These calculated values have been blurred a little, so none is exact.

The approximate r²SCAN functional places the lowest energy found relative to the nearest-neighbour configuration for defects 4.98 Å apart in charge state 0 for N on O's site next to Zr on In's site in bixbyite In2O3 (Ia-3) at about 0.10 eV.
If you need the vacancy formation energy for vacancy-mediated niobium diffusion on the iridium sublattice in Ir, approximate r²SCAN gives 2.0 eV.
We report the approximate HSE segregation energy E_seg from the Si0.5Ge0.5 interior for the Si0.5Ge0.5/Si(111) heterojunction with Te on an interfacial Ge or Si site (1.95×10¹⁴ per cm²) (remark: the alloy is an ordered stand-in) as about -0.2 eV.
Within approximate HSE, the barrier to migration along the (0 0 1) plane for Br migration by the interstitial mechanism in InGaAs2 (P-4m2, ordered zinc-blende, charge -1) comes to about 0.82 eV.
With the approximate r²SCAN functional, the intergranular segregation free energy for Ni in Cu at 400 K works out to about -0.07 eV.
With exchange and correlation described by approximate HSE06 (VASP, unrelaxed, k points: 2), the ΔE_seg (bulk reference) for As replacing Ge at site 5 of an amorphous Ti0.33(Si,Ge)0.67 film in contact with Si0.5Ge0.5 (sample 2, coordination: 5 Ti, 1 Ge, 1 Si) is -0.8 eV.
Result for an indium phosphide (110) (F-43m)/Si2CN4(100) (Aea2) stack, approximate r2SCAN+rVV10 with HSE06 band edges level, CBO (film − the substrate): -2.8 eV.
The approximate HSE number for the pair binding energy ((V_Si–H_i)^• formed from V_Si^× + H_i^•, isolated defects minus complex) of a hydrogen–vacancy defect pair (H_i–V_Si) in alpha-quartz SiO2 is 1.82 eV.
Within approximate HSE, the metastable (2+/3+) CTL below the CBM for a vacancy–carbon defect pair (VO–CO) in monoclinic ZrO2 comes to 2.81 eV.
For the Al0.3125In0.6875P/Ga0.5625Al0.4375As heterojunction, (001) orientation, at the in-plane lattice constant of GaP0.5625Sb0.4375, we find the approximate HSE06 with spin–orbit coupling VBO (first layer − the second layer) to be about -0.20 eV.
Note on vacancy-mediated silicon diffusion on the tantalum sublattice in rock-salt TaC (Fm-3m, no. 225) (remark: The lowest form has the vacancy as far from the guest as the definition allows, so they may repel, and be kept together only by the definition): highest saddle-point energy for solute jumps with approximate r²SCAN is about 1.2 eV.
For S on O's site next to interstitial Cu in alpha-quartz SiO2 (P3221), the approximate HSE pair binding energy (neutral defects, isolated defects minus complex) is about 0.90 eV.
